Throughout this document, values are a machine-learned model's estimates of what the named functional would produce, not calculations or measurements. Some random noise has been added.

For SiGe, ordered as zinc blende (the real alloy is random) containing one P atom in place of a host Si atom and a single Co atom replacing Ge as nearest neighbours, ML-estimated HSE06 gives the association energy (energy released on pairing, with all species neutral) as 1.83 eV.
For the Ru(0001)/TaB(111) (CrB structure) junction incorporating 3.3 atoms of C per square nanometre (remark: not checked against measurements), the work of separation at the ML-estimated r2SCAN level of theory is 4.3 J/m2.
Result for the Rh(001)/rhombohedral trifluoride-type AlF3(10-10) junction incorporating H impurities at 7.5e14 cm⁻² (remark: not checked against measurements), ML-estimated r2SCAN level, relaxed adhesion energy (work per area to split the interface, minimized over which surface keeps the impurity): about 0.02 J/m².
For the Al interstitial at the interface of V3Ge on Si(001) (remark: an idealized interface), ML-estimated r2SCAN gives the dopant segregation energy (positive if the dopant prefers the semiconductor interior to every interface site) as -1.2 eV.
If ML-estimated HSE06 is used for a defect pair in SiGe (F-43m) with the Ru_i defect next to a single Re atom replacing Si, the resulting neutral complex binding energy is 1.8 eV.
Based on ML-estimated HSE06, the pair binding energy for H at an interstitial site and the Cu_i defect in adjacent positions in the cuprite Cu2O lattice (remark: all defects neutral) is estimated at 1.1 eV.
With ML-estimated HSE06, the binding energy of the added interstitial for an interstitial Pt atom added to the AlV cluster in Si (remark: all defects neutral) is 4.6 eV.
Within the ML-estimated HSE06 approximation, the incremental interstitial binding energy for the complex formed when an extra Cl atom between lattice sites joins a single BiV defect in Ge (remark: all defects neutral) takes the value 2.49 eV.
For a system consisting of the vacancy-dopant cluster Bi3V in silicon with Au at an interstitial site attached, the ML-estimated HSE06 capture energy (drop in energy on adding one neutral interstitial to the neutral cluster) is 2.2 eV.
For the association energy (energy released on pairing, with all species neutral) for Cl substituting for Ge in the first coordination shell of Pt at a site normally held by Ge in Ge, the ML-estimated HSE06 value is about 1.3 eV.
